At the ML-r2SCAN level, Sb3Si on amorphous Al2O3 (remark: a learned potential made the glass) shows an unrelaxed interfacial separation energy per unit area of 0.33 J/m2.